Task: estimate the ML-PBE0 result for K₂NaInAs₂ (space group #72).
Answer: predicted electronic band gap 1.85 eV

Q: What does ML-HSE give for CaBeAsP (space group #11)?
A: The predicted electronic band gap is 0.17 eV.

Q: What does ML-HSE give for Cs₂₀Ag₈BiAl₂Ta₉Te₄₀ (space group #22)?
A: The predicted electronic band gap is 1.49 eV.

Task: estimate the ML-G0W0 with spin-orbit coupling result for RbLuZn₄Ga₃Se₉ (space group #63).
Answer: predicted electronic band gap 1.71 eV

Q: What does ML-evGW0 give for PmPrTa2O8 (space group C2221) (remark: 4f levels left out)?
A: The predicted electronic band gap is 6.24 eV.

Task: estimate the ML-HSE result for La2ScTl2GaCl11 (space group P-1).
Answer: predicted electronic band gap 3.52 eV

Task: estimate the ML-HSE result for Na₆(InO₄)₂·H₂O (space group #15).
Answer: predicted electronic band gap 3.77 eV

Task: estimate the ML-HSE result for PtI₂Cl₂ (space group #65).
Answer: predicted electronic band gap 0.82 eV

Task: estimate the ML-HSE result for CaPtIrO6 (space group P312).
Answer: predicted electronic band gap 1.46 eV

Q: What does ML-HSE give for Cs₂TaW₃O₁₂ (space group #5)?
A: The predicted electronic band gap is 0.56 eV.

Task: estimate the ML-HSE result for SrAu₂F₈ (space group #126).
Answer: predicted electronic band gap 4.44 eV

Q: What does ML-HSE give for BiGeS₄ (space group #15)?
A: The predicted electronic band gap is 2.08 eV.

Q: What does ML-HSE give for KCu₃Ni₃Sc(P₂O₇)₄ (space group #3)?
A: The predicted electronic band gap is 3.60 eV.

Q: What does ML-HSE give for Ba24YIn7O36 (space group Pca21)?
A: The predicted electronic band gap is 3.31 eV.

Task: estimate the ML-HSE result for AgHg₃SbO₆ (space group #60).
Answer: predicted electronic band gap 1.79 eV

Q: What does ML-HSE give for RbNa2NpO5 (space group Immm)?
A: The predicted electronic band gap is 3.02 eV.